# Learned estimates of DFT results for real and hypothetical materials (not simulated directly)

Compound	Space group	System	Functional	Remark	Result
CaTiO3(001)/Ru(0001) interface	-	-	ML-r²SCAN+rVV10 with HSE06 band edges	-	electron barrier 0.29 eV
Sc2O3-doped SiO2 glass (20.5 mol% Sc2O3)	-	-	ML-r2SCAN meta-GGA	a learned potential made the glass	predicted gap with tail states 4.32 eV
Ga2 In1 Mg3 Rh2	No. 136	-	ML-r2SCAN meta-GGA	-	bulk modulus 89 GPa
Ca3 Mo1 O18 W2 Zr3	No. 163	temperature: 300	ML-r2SCAN meta-GGA	-	mean lattice thermal conductivity with one isotope of each element at 300 K by the Boltzmann equation in r2SCAN 2.34 W/(m K)
BaScV2O8	P-3m1	-	ML-r2SCAN meta-GGA	-	energy of formation -2.86 eV per atom
Al5 Mn2 Zr1	No. 71	-	ML-r2SCAN meta-GGA	-	plasma frequency 2.95 eV
CoAl(110) on Si3N4(0001) (α-silicon nitride structure)	-	-	ML-r²SCAN+rVV10	this method failed a lab check	work of separation 2.18 J/m²
AgCuHgGeS4	I-4	Li on Hg's site, in the growth that favours it most	ML-r²SCAN with HSE06 band edges	further charges may be stable	formation energy with Fermi level in mid gap 0.30 eV